Properties predicted by machine learning for known or invented materials

MgN₂Si (Pna2₁), Mg diffusion via vacancies, ion charge: 2, path: the easiest / ML-HSE06 on a learned potential's paths / E_mig: 0.6 eV
BaPt₅ (P6/mmm), Pt diffusion via vacancies, path: the easiest / ML-r2SCAN on a learned potential's paths / E_mig: 1.8 eV
Cu2Si3O8 (P4332), Cu migration by the interstitial mechanism, charge: 2, path: the easiest / ML-r2SCAN on a learned potential's paths / E_mig: 0.9 eV
AuS₃SnY (Cmcm), Y hopping between interstitial positions, ion charge: 2, path: the easiest / ML-HSE06 on a learned potential's paths / E_mig: 1.4 eV
PdSc32Se32S15 (Cm), Pd migration by the vacancy mechanism, charge: 1, path: the easiest / ML-r2SCAN on a learned potential's paths / E_mig: 1.7 eV
Cu₂PbS₈Si₈ (P1), Si hopping between interstitial positions, ion charge: 2, path: the easiest / ML-r2SCAN+rVV10 on a learned potential's paths / E_mig: 0.8 eV
BaGa₈O₁₆Sr₃ (I4), Ba diffusion via vacancies, ion charge: 2, path: the easiest / ML-r2SCAN on a learned potential's paths / E_mig: 2.1 eV
Cd₂O₃Sr (R3̄m), Cd hopping between interstitial positions, ion charge: 2, path: the easiest / ML-r2SCAN on a learned potential's paths / E_mig: 0.3 eV
AgBi2Cu3O7 (I4/mmm), O migration by the vacancy mechanism, path: the easiest / ML-r2SCAN on a learned potential's paths / E_mig: 0.7 eV
AsNb (I4₁md), As hopping between interstitial positions, path: the easiest / ML-r2SCAN on a learned potential's paths / E_mig: 0.8 eV
AuBCaP (P4/nmm), Ca diffusion via vacancies, path: the easiest / ML-r2SCAN on a learned potential's paths / E_mig: 1.3 eV
Ba2ZnSb2 (Ibam), Zn migration by the interstitial mechanism, charge: 2, path: the easiest / ML-r2SCAN+rVV10 on a learned potential's paths / E_mig: 0.8 eV
Dy₆IrO₁₂ (R3̄), O diffusion via vacancies, ion charge: -2, path: the easiest / ML-r2SCAN on a learned potential's paths / E_mig: 1.1 eV
FrCuPuS3 (Cmcm), S migration by the interstitial mechanism, charge: -2, path: the easiest / ML-r2SCAN+rVV10 on a learned potential's paths / E_mig: 0.5 eV
B₂Co (P2₁/m), B diffusion via vacancies, path: the easiest / ML-r2SCAN on a learned potential's paths / E_mig: 0.9 eV
wurtzite-stannite Cu₂MgSe₄Si, Cu hopping between interstitial positions, ion charge: 1, path: the easiest / ML-r2SCAN on a learned potential's paths / E_mig: 0.2 eV
Ca₂Ga₄La (Immm), Ga diffusion via vacancies, path: the easiest / ML-r2SCAN on a learned potential's paths / E_mig: 0.8 eV
AlAs₄Ga₃ (P4̄3m), Al hopping between interstitial positions, ion charge: 3, path: the easiest / ML-HSE06 on a learned potential's paths / E_mig: 1.0 eV
Be2B2O5 (Cc), Be migration by the interstitial mechanism, charge: 2, path: the easiest / ML-r2SCAN on a learned potential's paths / E_mig: 0.6 eV
CaZn2TeO6 (C2/c), Ca migration by the vacancy mechanism, charge: 2, path: the easiest / ML-HSE06 on a learned potential's paths / E_mig: 1.7 eV
Cd3InGaSb2P2 (P-1), Ga migration by the interstitial mechanism, charge: 3, path: the easiest / ML-HSE06 on a learned potential's paths / E_mig: 0.6 eV
SrBi2P2O9 (C2/c), Sr migration by the vacancy mechanism, charge: 2, path: the easiest / ML-HSE06 on a learned potential's paths / E_mig: 2.7 eV
CaLaPtZn (Amm2), Ca migration by the vacancy mechanism, path: the easiest / ML-r2SCAN on a learned potential's paths / E_mig: 0.8 eV
AgAl₂ (Fm3̄m), Al diffusion via vacancies, path: the easiest / ML-r2SCAN on a learned potential's paths / E_mig: 0.7 eV
ZnCuSiS2O2 (Cm), Cu migration by the vacancy mechanism, charge: 2, path: the easiest / ML-r2SCAN+U on a learned potential's paths / E_mig: 0.8 eV
IO₆PdRb (P312), O diffusion via vacancies, ion charge: -2, path: the easiest / ML-r2SCAN on a learned potential's paths / E_mig: 1.2 eV
Zn2Ga2O5 (I4/mmm), Ga migration by the vacancy mechanism, charge: 2, path: the easiest / ML-r2SCAN on a learned potential's paths / E_mig: 1.0 eV
hexagonal perovskite Ba₅Nb₄O₁₅, Ba diffusion via vacancies, ion charge: 2, path: the easiest / ML-HSE06 on a learned potential's paths / E_mig: 1.0 eV
O₃Y₂ (Pbcn), O diffusion via vacancies, ion charge: -2, path: the easiest / ML-HSE06 on a learned potential's paths / E_mig: 0.7 eV
AgH₃C₅O₃Se (P1̄), Ag diffusion via vacancies, ion charge: 1, path: the easiest / ML-r2SCAN on a learned potential's paths / E_mig: 0.6 eV
AgSrTe₃Y (Cmcm), Ag hopping between interstitial positions, ion charge: 1, path: the easiest / ML-HSE06 on a learned potential's paths / E_mig: 0.6 eV
BaCuS (Pnma), Ba diffusion via vacancies, ion charge: 1, path: the easiest / ML-HSE06 on a learned potential's paths / E_mig: 0.9 eV